Read every value below as a machine-learned estimate of what the stated method would give, not as a calculation or measurement. Some random noise has been added.

Going by ML-estimated DFT-r2SCAN, the energy of segregation (dopant at the optimal interface site minus dopant in the semiconductor) for a single C interstitial in the interfacial region of Zn (hcp)/Si (111) (remark: an idealized interface) should be about -1.2 eV.
When P at a site normally held by Si at the interface between CoSi and SiGe (100) (remark: an idealized interface) is treated with ML-estimated DFT-r2SCAN, the segregation energy (minimum dopant energy over interface sites minus its energy within the semiconductor) is -0.53 eV.
For Ga on the Si sublattice at the junction of Nb<sub>3</sub>Ge (A15) and SiGe (110) (remark: an idealized interface), the best-site segregation energy at the ML-estimated DFT-r2SCAN level of theory is -0.6 eV.
Q: What is the ML-estimated DFT-r2SCAN minimum segregation energy (interface minus semiconductor interior, at the most favourable site) for the Sc_i defect at the interface that Si (100) forms with WSi<sub>2</sub> (remark: an idealized interface)? A: about -2.35 eV.
For the interface segregation energy (referenced to the dopant inside the semiconductor, negative if the best interface site attracts it) of Te on the Ge sublattice located at the Ge (110)/LaSi boundary (remark: an idealized interface), ML-estimated DFT-r2SCAN yields -2.8 eV.
The short answer is that the ML-estimated DFT-r2SCAN segregation energy (dopant energy at the best interface site minus that inside the semiconductor) for the O_i defect at the interface of Hf<sub>2</sub>Au on Si (110) (remark: an idealized interface) is -1.10 eV.
The ML-estimated DFT-r2SCAN prediction for the best-site segregation energy of Ga on a host lattice site at the Si (100) face beneath a layer of amorphous Ge<sub>0.3</sub>Si<sub>0.7</sub>O<sub>2</sub> (remark: an idealized interface; a learned potential made the glass) is -1.04 eV.
The value we adopt for the ML-estimated DFT-r2SCAN dopant segregation energy of an interstitial Ag atom at the junction of Sr<sub>5</sub>Ge<sub>3</sub> and Si (110) (remark: an idealized interface) is -2.53 eV.
Entry for the Y/Si (110) interface with an interstitial O atom (remark: an idealized interface): ML-estimated DFT-r2SCAN dopant segregation energy (best interface site relative to the semiconductor interior, negative if the interface is preferred) = -3.54 eV.
For a single O interstitial at the Si (110) face beneath a layer of Pd (remark: an idealized interface), ML-estimated DFT-r2SCAN gives the dopant segregation energy (positive if the dopant prefers the semiconductor interior to every interface site) as about -0.3 eV.
According to ML-estimated DFT-r2SCAN, the segregation energy (final minus initial energy as the dopant leaves the semiconductor interior for the best interface site) for an extra Mn atom between lattice sites at the Si (111) face beneath a layer of Ir<sub>2</sub>Si (remark: an idealized interface) equals about -1.30 eV.
At the ML-estimated DFT-r2SCAN level, the interface segregation energy for the Cr/SiGe (100) heterointerface hosting Te substituting for Si (remark: an idealized interface) is about -1.8 eV.
ML-estimated DFT-r2SCAN predicts the interfacial dopant segregation energy for the vanadium interstitial placed at the Tm-on-SiGe (100) interface (remark: an idealized interface) to be about -1.63 eV.
The ML-estimated DFT-r2SCAN result for the segregation energy (energy change on moving the dopant from inside the semiconductor to its most stable interface site) of the V<sub>2</sub>C/Si (100) interface with a single Sn atom replacing Si (remark: an idealized interface) is -0.7 eV.
Evaluating the dopant segregation energy (best interface site relative to the semiconductor interior, negative if the interface is preferred) for interstitial Ru sitting between the VSi<sub>2</sub> film and the SiGe (100) surface (remark: an idealized interface) with ML-estimated DFT-r2SCAN gives -2.65 eV.
